In place of calculations or measurements, all entries below give a machine-learned model's estimate of what the named method would yield. Some random noise has been added.

Based on estimated HSE06, the trapping energy (energy released when the neutral cluster binds one more neutral interstitial) for Si (Fd-3m) containing the Mn interstitial attached to a vacancy decorated with two Al on adjacent substitutional sites is estimated at 2.8 eV.
Applied to a substitutional Ga atom immediately neighbouring substitutional Fe on the Ge site in Ge, estimated HSE06 gives the pair binding energy (energy of the isolated neutral defects minus that of the neutral pair) as -0.14 eV.
The estimated HSE06 data give the total binding energy (neutral cluster relative to all its separate neutral parts, positive if bound) for a vacancy decorated with four In on adjacent substitutional sites in Ge as 4.16 eV.
System: a single GaBeV defect in germanium (remark: all defects neutral); functional: estimated HSE06; cumulative binding energy: 1.3 eV.
For a system consisting of a defect pair in germanium with Y on the Ge sublattice next to Mn at a site normally held by Ge, the estimated HSE06 pair binding strength (energy by which the neutral pair lies below its separate neutral constituents) is 1.7 eV.
For Cu at a site normally held by Si as a nearest neighbour of an extra H atom between lattice sites in Si, the estimated HSE06 neutral-pair binding energy (positive when the pair is more stable than its separate neutral parts) is about 2.35 eV.
The estimated HSE06 prediction for the neutral-interstitial binding energy of the defect in silicon made by adding one W atom in an interstitial position to the dopant-decorated vacancy C3V is 3.8 eV.
